compound & symmetry & method & estimated electronic band gap [eV] \\
\hline
CaVP$_{2}$O$_{7}$ & P$\bar{1}$ & ML-hybrid DFT (HSE06) & 4.1 \\